hexagonal Nb6RbS8 (space group P-6) by ML-DFT-r2SCAN → modulus of elasticity in tension 160 GPa
monoclinic Al6BaEu6N12Sr2 (space group Cc), 300 K by ML-r2SCAN+rVV10 → frequency at 90% cumulative lattice thermal conductivity 186 cm^-1